# Approximate values from a learned model for possibly hypothetical materials (not calculations)

Task: estimate the ML-HSE06 hybrid DFT result for melt-quenched amorphous Ge32Si21Te40Se7 (remark: a learned potential made the glass).
Answer: predicted gap without tail states 1.48 eV